Update: RbCuF3 (rubidium copper trifluoride) ML-estimated stiffness coefficient C11 is 65 gigapascals.

Typical ML-estimated C_11 of CuTm2O4: 211 GPa